Estimated by a model fitted to DFT

Compound; Functional; Remark; Work of separation [J/m²]
Cmcm Zr3AlN(010) on Immm CsO(011); estimated r²SCAN+rVV10; this method failed a lab check: work of separation; 0.32
La(001)/CuAl2-structured Ta2Si(112) interface; estimated r²SCAN+rVV10; this method has passed no lab check, and failed one on pairs that react; 2.77
L12 Ni3Si(110)/orthorhombic HfSi(001); estimated r²SCAN+rVV10; -; 4.18
Al(111) on ZrSiO4(100) (zircon structure); estimated r²SCAN+rVV10; this method failed a lab check: a work of adhesion's change between two substrates; 0.88